{"compound": "a-Y₀.₅Hf₀.₅O₁.₃₈₄N₀.₂₄₄", "method": "ML-r2SCAN with HSE06's shift", "remark": "a learned potential made the glass; this method failed a lab check", "estimated band gap energy by the Tauc method [eV]": 4.05}
{"compound": "a-Bi₀.₅₃Al₀.₂₇Si₀.₂O₁.₁₀₅N₀.₃₃", "method": "ML-r2SCAN with HSE06's shift", "remark": "a learned potential made the glass; this method failed a lab check", "estimated band gap energy by the Tauc method [eV]": 3.12}
{"compound": "amorphous 38Nb₂O₅-36Ta₂O₅-26Y₂O₃ (mol%)", "method": "ML-r2SCAN with HSE06's shift", "remark": "a learned potential made the glass; this method failed a lab check", "estimated band gap energy by the Tauc method [eV]": 4.45}
{"compound": "amorphous Hf50Ta29Ba15Mg6 oxide", "method": "ML-r2SCAN with HSE06's shift", "remark": "a learned potential made the glass; this method failed a lab check", "estimated band gap energy by the Tauc method [eV]": 5.11}
{"compound": "amorphous Bi76Ti24 oxide", "method": "ML-r2SCAN with HSE06's shift", "remark": "a learned potential made the glass; this method failed a lab check", "estimated band gap energy by the Tauc method [eV]": 3.31}
{"compound": "a-Ge₀.₅₁Mg₀.₂₁Ba₀.₁₉Al₀.₀₉O₀.₉₄₇N₀.₄₀₆", "method": "ML-r2SCAN with HSE06's shift", "remark": "a learned potential made the glass; this method failed a lab check", "estimated band gap energy by the Tauc method [eV]": 3.70}
{"compound": "amorphous 76TiO₂-20SiO₂-4BaO (mol%)", "method": "ML-r2SCAN with HSE06's shift", "remark": "a learned potential made the glass; this method failed a lab check", "estimated band gap energy by the Tauc method [eV]": 4.17}
{"compound": "amorphous 60.4SnO₂-21.4Bi₂O₃-13.8ZnO-4.4In₂O₃ (mol%)", "method": "ML-r2SCAN with HSE06's shift", "remark": "a learned potential made the glass; this method failed a lab check", "estimated band gap energy by the Tauc method [eV]": 2.97}
{"compound": "amorphous 72.6SiO₂-17.8La₂O₃-9.6B₂O₃ (mol%)", "method": "ML-r2SCAN with HSE06's shift", "remark": "a learned potential made the glass; this method failed a lab check", "estimated band gap energy by the Tauc method [eV]": 6.55}
{"compound": "amorphous Hf63La33Y4 oxide", "method": "ML-r2SCAN with HSE06's shift", "remark": "a learned potential made the glass; this method failed a lab check", "estimated band gap energy by the Tauc method [eV]": 5.48}
{"compound": "amorphous 59.5TiO₂-14.6La₂O₃-12Ta₂O₅-13.9WO₃ (mol%)", "method": "ML-r2SCAN with HSE06's shift", "remark": "a learned potential made the glass; this method failed a lab check", "estimated band gap energy by the Tauc method [eV]": 4.21}
{"compound": "amorphous 50.7PbO-23.3In₂O₃-10B₂O₃-16SnO₂ (mol%)", "method": "ML-r2SCAN with HSE06's shift", "remark": "a learned potential made the glass; this method failed a lab check", "estimated band gap energy by the Tauc method [eV]": 2.82}
{"compound": "amorphous 38HfO₂-31BaO-31TiO₂ (mol%)", "method": "ML-r2SCAN with HSE06's shift", "remark": "a learned potential made the glass; this method failed a lab check", "estimated band gap energy by the Tauc method [eV]": 4.65}
{"compound": "amorphous Te3Se88S9", "method": "ML-r2SCAN with HSE06's shift", "remark": "a learned potential made the glass; this method failed a lab check", "estimated band gap energy by the Tauc method [eV]": 1.43}
{"compound": "amorphous Si26Te65Se9", "method": "ML-r2SCAN with HSE06's shift", "remark": "a learned potential made the glass; this method failed a lab check", "estimated band gap energy by the Tauc method [eV]": 1.03}
{"compound": "a-Ge₃₅Te₅₁Se₁₄", "method": "ML-r2SCAN with HSE06's shift", "remark": "a learned potential made the glass; this method failed a lab check", "estimated band gap energy by the Tauc method [eV]": 0.59}
{"compound": "amorphous 85.4BaO-10.4SrO-4.2La₂O₃ (mol%)", "method": "ML-r2SCAN with HSE06's shift", "remark": "a learned potential made the glass; this method failed a lab check", "estimated band gap energy by the Tauc method [eV]": 3.53}
{"compound": "a-Sc₀.₄Ta₀.₃Hf₀.₃O₁.₂₀₉N₀.₄₉₄", "method": "ML-r2SCAN with HSE06's shift", "remark": "a learned potential made the glass; this method failed a lab check", "estimated band gap energy by the Tauc method [eV]": 3.58}
{"compound": "a-Si₀.₇₃Mg₀.₂₇O₀.₄₇₂N₀.₈₃₉", "method": "ML-r2SCAN with HSE06's shift", "remark": "a learned potential made the glass; this method failed a lab check", "estimated band gap energy by the Tauc method [eV]": 4.87}
{"compound": "a-Bi₂₁S₇₉", "method": "ML-r2SCAN with HSE06's shift", "remark": "a learned potential made the glass; this method failed a lab check", "estimated band gap energy by the Tauc method [eV]": 1.75}
{"compound": "a-Ga₂₀Se₈₀", "method": "ML-r2SCAN with HSE06's shift", "remark": "a learned potential made the glass; this method failed a lab check", "estimated band gap energy by the Tauc method [eV]": 1.33}
{"compound": "a-Ge₂₃Te₄₇Se₃₀", "method": "ML-r2SCAN with HSE06's shift", "remark": "a learned potential made the glass; this method failed a lab check", "estimated band gap energy by the Tauc method [eV]": 0.89}
{"compound": "amorphous 96.4SiO₂-3.6Bi₂O₃ (mol%)", "method": "ML-r2SCAN with HSE06's shift", "remark": "a learned potential made the glass; this method failed a lab check", "estimated band gap energy by the Tauc method [eV]": 5.84}
{"compound": "amorphous 63GeO₂-25ZnO-12WO₃ (mol%)", "method": "ML-r2SCAN with HSE06's shift", "remark": "a learned potential made the glass; this method failed a lab check", "estimated band gap energy by the Tauc method [eV]": 4.30}